amorphous Ge28As24Se15S33 (at.%) was studied in an ML model of a learned potential, where its mass density equals 3.68 g/cm^3.
amorphous Si66La22Sr12 oxide was studied in an ML model of a learned potential, where its mass density equals 3.50 g/cm^3.
Within an ML model of a learned potential, amorphous Al2O3–SiO2–La2O3 (46.7 mol% Al2O3, 36.1 mol% SiO2, 17.2 mol% La2O3) is found to have a mass density of 3.63 g/cm^3.
amorphous Ge23As11Te16Se50 (at.%) was studied in an ML model of a learned potential, where its mass density equals 4.36 g/cm^3.
amorphous Si0.47Al0.32La0.21O1.49N0.17 was studied in an ML model of a learned potential, where its mass density equals 3.52 g/cm^3.
Within an ML model of a learned potential, amorphous Ga13Si16As12Te35Se24 (at.%) is found to have a mass density of 4.41 g/cm^3.
amorphous As68Al25Mg7 oxide was studied in an ML model of a learned potential, where its mass density equals 3.32 g/cm^3.
Within an ML model of a learned potential, amorphous Si9As10Te81 (at.%) is found to have a mass density of 5.34 g/cm^3.
amorphous Sr55As45 oxynitride with 32% N was studied in an ML model of a learned potential, where its mass density equals 4.32 g/cm^3.
Within an ML model of a learned potential, amorphous Si0.66Ta0.21Y0.13O1.08N0.64 is found to have a mass density of 4.30 g/cm^3.
amorphous Si24Sb14Se62 (at.%) was studied in an ML model of a learned potential, where its mass density equals 3.72 g/cm^3.
Within an ML model of a learned potential, amorphous As50Al50 oxynitride with 34% N is found to have a mass density of 3.71 g/cm^3.